Estimated by a model fitted to DFT

β-W(110) on top of CuTe(001) was studied in ML-estimated r²SCAN+rVV10, where its work of separation W_sep equals 2.07 J/m^2.
the CoAl(110)/NiSi2(110) interface was studied in ML-estimated r²SCAN+rVV10 (remark: this method has passed no lab check, and failed one on pairs that react), where its work of separation W_sep equals 3.55 J/m^2.